Estimates, from a fitted model

For each compound: ML-estimated band gap [eV]; ML-estimated average atomic volume [Å³]; ML-estimated melting point [K]
TlSb<sub>0.94</sub>P<sub>0.06</sub>Se<sub>2</sub> = 1.08 28.7 740
HfOTe = 1.23 20.1 1900
Mn<sub>0.52</sub>Cd<sub>0.48</sub>Se = 2.48 26.4 1400
Cs<sub>2</sub>Sn<sub>0.99</sub>Hg<sub>0.01</sub>IBr<sub>5</sub> (Fm-3m, cubic) = 2.22 37.4 800
Ba<sub>0.98</sub>Sr<sub>0.02</sub>NaB<sub>5</sub>O<sub>9</sub> = 4.48 11.73 1100
Cs<sub>1.8</sub>K<sub>0.2</sub>ZnGe<sub>3</sub>Te<sub>8</sub> = 1.12 36.2 820
B<sub>3</sub>HO<sub>5</sub> (P2<sub>1</sub>/c, monoclinic) = 7.54 8.99 710
MnTiS<sub>3</sub> = 0.85 18.42 1400